# Output of a DFT surrogate for known or invented materials

compound & symmetry & theory & remark & dE_g/dP [meV/GPa] \\
\hline
NaCrSbO6 & P42nm & ML-r²SCAN+U & - & 16 \\
LiLa$_2$TaNb$_2$O$_{11}$ & P2$_1$/c & ML-r2SCAN & - & 1 \\
Ba2Ag(VO4)2 & C2/m & ML-r2SCAN & - & 2 \\
AuScS$_2$ & P6$_3$/mmc & ML-r2SCAN & - & -47 \\
CsNd2CuSe4 & Cmcm & ML-r²SCAN+rVV10 & 4f levels left out & -41 \\
ScRhO$_3$ & R$\bar{3}$ & ML-r2SCAN & - & 9 \\
Ba$_3$Sr$_2$CaO$_6$ & C2/m & ML-r2SCAN & - & -23 \\
RaSiO$_3$ & P2$_1$2$_1$2$_1$ & ML-r2SCAN & - & 105 \\
KPrSe2 & R-3m & ML-r²SCAN+rVV10 & 4f levels left out & -58 \\
Tl$_2$In$_4$H$_3$Cl$_{10}$ & C2/c & ML-r²SCAN+rVV10 & - & -108 \\
Ca2Co2ClF7 & P21/m & ML-r²SCAN+U & - & -12 \\
Y$_3$Ag$_3$Sb$_4$ & I$\bar{4}$3d & ML-r2SCAN & - & -2 \\
Ca$_2$TeO & I$\bar{4}$2d & ML-r²SCAN+rVV10 & - & 18 \\
Ra$_3$Sr$_4$O$_7$ & Pcca & ML-r2SCAN & - & -12 \\
LuGaHfO$_5$ & P2/m & ML-r2SCAN & - & 27 \\
La$_4$MgZnSe$_4$S$_4$ & P$\bar{1}$ & ML-r²SCAN+rVV10 & - & -38 \\